Surrogate-model predictions

Compound, Theory, Remark, W_sep [J/m²]
TiSe(101̄0) grown on WO₃(001), ML-estimated r2SCAN+rVV10, this method failed a lab check: work of separation, 0.92
hexagonal Co(101̄1) grown on ZrGe(110), ML-estimated r2SCAN+rVV10, -, 3.01
K₂MgH₄(001) grown on SrF₂(110), ML-estimated r2SCAN+rVV10, -, 0.59
Cmcm HfSi2(010) on P6/mmm YCu5(0001), ML-estimated r2SCAN+rVV10, -, 3.48
Nb₂AlC(0001) grown on TaAs(103), ML-estimated r2SCAN+rVV10, -, 3.8
CoAl(110)–ZrSi(210) (FeB type) interface, ML-estimated r2SCAN+rVV10, "this method has passed no lab check, and failed one on pairs that react", 3.16
Fm-3m VN(100) on P4/nmm NdOBr(001), ML-estimated r2SCAN+rVV10, this method failed a lab check: work of separation, 0.4
LaRh₂(110) grown on TmNiSb(110), ML-estimated r2SCAN+rVV10, this method failed a lab check: work of separation, 2.65
BaSnO₃(110) grown on InP(100), ML-estimated r2SCAN+rVV10, -, 1.37
Pd₁₃Te₃(111) grown on ZnTe(111)B, ML-estimated r2SCAN+rVV10, this method failed a lab check: work of separation, 1.77
AgInSe₂(101) grown on RbErO₂(0001), ML-estimated r2SCAN+rVV10, -, 0.35
MgPd(100) grown on SrHBr(001), ML-estimated r2SCAN+rVV10, this method failed a lab check: work of separation, 0.6
NdPt₂(110) grown on K₂PdCl₆(110), ML-estimated r2SCAN+rVV10, this method failed a lab check: work of separation, 2.04
Ag₂F(101̄0) grown on InGaN₂(100) [wurtzite (11-20)], ML-estimated r2SCAN+rVV10, this method failed a lab check: work of separation, 1.83
PtSn₂(110) grown on LaGaO₃(100), ML-estimated r2SCAN+rVV10, this method failed a lab check: work of separation, 0.69
P-3m1 Ni2In3(10-10) on Im-3m Ta(110), ML-estimated r2SCAN+rVV10, -, 3.59
Fm-3m LiF(100) on P-3m1 CaMg2As2(10-11), ML-estimated r2SCAN+rVV10, -, 0.44
SnSe₂(0001) grown on SrHfO₃(001), ML-estimated r2SCAN+rVV10, -, 0.36
Pm-3m RuAl(110) on Pm-3m TiTc(100), ML-estimated r2SCAN+rVV10, -, 4.61
Ni(111)–BaWO₄(101) (scheelite type) interface, ML-estimated r2SCAN+rVV10, this method failed a lab check: a work of adhesion's change between two substrates, 0.69
Mg(0001)–SrMoO₃(110) (cubic perovskite type) interface, ML-estimated r2SCAN+rVV10, "this method has passed no lab check, and failed one on pairs that react", 1.48
P-6m2 MoP(10-10) on F-43m BAs(100), ML-estimated r2SCAN+rVV10, this method failed a lab check: work of separation, 2.05
V₂GaC(0001) grown on Ta₃N₅(001), ML-estimated r2SCAN+rVV10, this method failed a lab check: work of separation, 4.09
Cmcm BaZnOS(110) on P-3m1 CaMg2N2(0001), ML-estimated r2SCAN+rVV10, -, 1.54